Estimates, from a fitted model

ML-estimated energy gap [electron volts]:
Na₃Mo₀.₉₈W₀.₀₂O₄F | 4.77
As₄In₂SiZn | 1.15
ZnH₆C₄S₆ | 3.47
Tm1.96In0.04ZnS4 | 2.82
RbPrCdSe3 (Cmcm) | 2.43
KNbO₇S₂ | 3.73
Sb2AsAuO7 | 2.63
Ca₀.₉₇Mg₀.₀₃MnSi₂O₆ | 5.49
CuGa₀.₉₈Sn₀.₀₂S₂ | 2.41
Co₃H₂O₉Sb₂ | 2.49
InS₉SbTb₄ | 2.06
CsTa3S2O12 | 3.94
As₃CeZn₃ (P6₃/mmc, No. 194) | 0.32
BrCd₃PS₄ | 2.74
Ba₀.₁Sr₀.₉SnO₃ | 4.19
BP₀.₉₄As₀.₀₆S₄ | 3.11